Estimates for ideal, clean interfaces

Nb3Te(100) [Pm-3n]/BN(110) [F-43m] junction / ML-r2SCAN+rVV10 (remark: this method failed a lab check: work of separation) / work of separation W_sep 2.05 J m⁻²
I41/a SrMoO4(001) on P-31m BaSb2O6(10-12) / ML-r2SCAN+rVV10 / work of separation W_sep 1.06 J m⁻²
Mg(0001)–YSi(111) interface / ML-r2SCAN+rVV10 (remark: this method has passed no lab check, and failed one on pairs that react) / work of separation W_sep 1.35 J m⁻²
P-43m Cu3NbS4(100) on Fd-3m Ge(100) / ML-r2SCAN+rVV10 / work of separation W_sep 0.72 J m⁻²
CuAl2(101) [I4/mcm]/Ba2Bi2O5(100) [P2_1/c] junction / ML-r2SCAN+rVV10 (remark: this method failed a lab check: work of separation) / work of separation W_sep 1.3 J m⁻²
ZrB2(10-11) [P6/mmm]/Fe2O3(10-11) [R-3c] junction / ML-r2SCAN+rVV10 (remark: this method failed a lab check: work of separation) / work of separation W_sep 3.16 J m⁻²
Cr5B3(001) [I4/mcm]/MnSe(100) [Fm-3m] junction / ML-r2SCAN+rVV10 (remark: this method failed a lab check: work of separation) / work of separation W_sep 2.77 J m⁻²
Y2Ti2O7(110) [Fd-3m]/ZrGeO4(001) [I4_1/a] junction / ML-r2SCAN+rVV10 / work of separation W_sep 0.85 J m⁻²
Tc(10-10) [P6_3/mmc]/Mg3Sb2(0001) [P-3m1] junction / ML-r2SCAN+rVV10 (remark: this method failed a lab check: work of separation) / work of separation W_sep 2.21 J m⁻²
MnF2(100) [P4_2/mnm]/HfO2(100) [Pca2_1] junction / ML-r2SCAN+rVV10 / work of separation W_sep 1.39 J m⁻²
WC(10-10) [P-6m2]/CoSn(10-10) [P6/mmm] junction / ML-r2SCAN+rVV10 / work of separation W_sep 3.63 J m⁻²
YbSi2(10-11) [P6/mmm]/CsPbCl3(110) [Pm-3m] junction / ML-r2SCAN+rVV10 (remark: this method failed a lab check: work of separation) / work of separation W_sep 0.46 J m⁻²
WC(10-10) [P-6m2]/As2O5(100) [P2_12_12_1] junction / ML-r2SCAN+rVV10 (remark: this method failed a lab check: work of separation) / work of separation W_sep 1.64 J m⁻²
Li(110)–B-terminated YB2(0001) interface / ML-r2SCAN+rVV10 (remark: this method has passed no lab check, and failed one on pairs that react) / work of separation W_sep 4.13 J m⁻²
CoGa3(100) [P4_2/mnm]/RuTe2(100) [Pa-3] junction / ML-r2SCAN+rVV10 (remark: this method failed a lab check: work of separation) / work of separation W_sep 1.68 J m⁻²
I4/mcm Ta2Ni(110) on R-3m Sb(0001) / ML-r2SCAN+rVV10 / work of separation W_sep 3.12 J m⁻²